Properties predicted by machine learning for materials that may not exist (not calculations).

At the ML-r2SCAN and r2SCAN+rVV10 level, ordered LiInTe₀.₅Se₁.₅ [C2/m] shows a low-frequency dielectric constant of 11.0.

According to ML-r2SCAN+rVV10, GdYH2Br4 [P-6m2] has a conduction-band effective mass of 18.9 m_e.